Within ML-r2SCAN with HSE06's shift, amorphous Ta67P20Lu13 oxide (remark: a learned potential made the glass; this method failed a lab check) is found to have an estimated Tauc optical gap of 4.83 eV.

Within ML-r²SCAN, KC4O2N2H3S [P-1] (at 300 K) is found to have a k_L (no isotope scattering) of 0.96 W/(m K).

CdPb3W6S12 [C2/c] was studied in ML-r²SCAN, where its electron effective mass equals 0.80 mₑ.

Within ML-r²SCAN, Y6Lu3Sc3Au2 [R3m] is found to have a formation enthalpy of -0.22 eV per atom.

Within ML-r2SCAN+rVV10 with HSE06 band edges, the 1L-SnO/Rh(111) interface (remark: this method failed a lab check) is found to have a Schottky barrier to the conduction band of 1.81 eV.

Sr2MnO3 [Pca2_1] was studied in ML-r²SCAN, where its estimated electronic band gap equals 1.56 eV.

Within ML-r²SCAN, HfZr4C4 [Cm] is found to have a compression modulus of 188 GPa.

Within ML-PBE0, Ra2MgZnO4 [P2_1] (remark: without LO-TO splitting) is found to have a top zone-centre optical mode of 628 cm⁻¹.

amorphous Al31Sn30Si25In14 oxide was studied in ML-r²SCAN (remark: a learned potential made the glass), where its static dielectric constant equals 9.9.

a NiSi2 contact to AlGaN2(0001) was studied in ML-r²SCAN, where its interface energy equals 1.16 J/m2.

Within ML-r²SCAN, Sm7LuIn8Ga8(100) [Pnma] is found to have a WF of 3.79 eV.

the interface of SrZr0.25Hf0.75O3 with La0.5Bi0.5ScO3 grown on SrTiO3(001) was studied in an ML model of a dielectric-dependent hybrid + SOC (remark: this method failed a lab check), where its CBM of La0.5Bi0.5ScO3 relative to SrZr0.25Hf0.75O3 equals -1.12 eV.

Within ML-r²SCAN, BeUB2O7 [Pbcm] (remark: without LO-TO splitting) is found to have a top zone-centre optical mode of 1522 cm⁻¹.

melt-quenched amorphous hafnium yttrium silicon oxide (Hf0.38Y0.37Si0.25O1.815) was studied in ML-r²SCAN (remark: a learned potential made the glass), where its static dielectric constant equals 14.7.

AgCdInSe3 [Cm] was studied in ML-DD-r2SCANH with spin-orbit coupling, where its estimated electronic band gap equals 0.88 eV.

a MoPt2Si3 contact to SiGe(001) was studied in ML-r2SCAN with HSE06 band edges (remark: this method failed a lab check), where its Schottky barrier to the conduction band equals 0.82 eV.

Within ML-r²SCAN, Ta2Mn3C4(001) [C2/m] is found to have a surface formation energy of 1.56 J/m2.

melt-quenched amorphous aluminum silicon lanthanum oxide (Al0.71Si0.26La0.03O1.63) was studied in ML-r²SCAN (remark: a learned potential made the glass), where its static dielectric constant equals 7.8.

Within ML-r²SCAN, a dilute Mg impurity in Rh is found to have a heat of solution ΔH_sol from the pure element of -0.83 eV.

NiTaO4 [P2/c] was studied in ML-HSE06, where its estimated electronic band gap equals 1.57 eV.

the interface between Hf(0001) and rock salt-type CaO(001) was studied in ML-r2SCAN+rVV10 with HSE06 band edges, where its Schottky barrier to the conduction band equals 1.19 eV.

Sulfur-site arsenic in Ge2SeS [P2_1/m] was studied in ML-r2SCAN+rVV10 with HSE06 band edges (remark: further charges may be stable), where its (-/0) thermodynamic transition level above the valence band edge equals 0.20 eV.

CuRh4Cr3 [P4/mmm] was studied in ML-r²SCAN, where its compression modulus equals 201 GPa.

Cs3Li3Si31RuAu6 [P1] was studied in ML-r²SCAN, where its electron effective mass equals 0.37 mₑ.